These calculated values have been blurred a little, so none is exact.

Approximate DFT-HSE06 metastable (5+/4+) thermodynamic transition level below the conduction band edge for the (W(Hf)–S(O)) defect complex in baddeleyite-type HfO2 (remark: a level of S_O–W_Hf may be missing): 4.80 eV.
The value we adopt for the approximate HSE06 + spin-orbit coupling conduction band lineup (second layer measured from the first layer) of the interface of Si1−xGex (x = 0.9375) with Si1−xGex (x = 0.65625) grown on Si0.0625Ge0.9375(001) is -0.23 eV.
Density functional theory with approximate r2SCAN (VASP, relaxed, spin orbit: False) puts the E_seg relative to the bulk for substitutional Sn on Si site 1 of plane 3, with 4 Si nearest neighbors, in sample 3 of an amorphous Hf0.50Si0.50 contact to Si at 0.0 eV.
Within the approximate DFT-HSE06 approximation, the partition energy E_part (in In0.5Al0.5As − in InP) for Sn in place of Al or In at the interface of In0.5Al0.5As on InP(001) (1.43×10¹⁴ per cm²) takes the value about -0.2 eV.
In the case of the (V(As)–Be(B)) defect complex in c-BAs (remark: Be_B–v_As can rearrange into a lower defect; v_As(0) can rearrange into a lower defect), the binding energy Eb (energy released on pairing) for neutral defects from approximate DFT-HSE06 is about 1.86 eV.
Evaluating the valence band lineup (film measured from the substrate) for R-3m SrCN2(01-12) on top of Pm-3m SrTiO3(110) with approximate r2SCAN+rVV10 with HSE06 band edges gives 1.03 eV.
For a system consisting of diffusion of Ta-site Ge via Ta vacancies in Ta (Im-3m, No. 229, bcc), the approximate DFT-r2SCAN diffusion activation energy is about 3.45 eV.
